Estimated by a model fitted to DFT

| Compound | Symmetry | System | Method | Remark | (1+/1-) level relative to the valence band maximum [eV] |
|---|---|---|---|---|---|
| monoclinic hafnium oxide | P21/c | defect pair of hafnium-site magnesium and potassium in an interstitial position | ML-predicted HSE06 hybrid DFT | shallow levels aren't counted | 1.05 |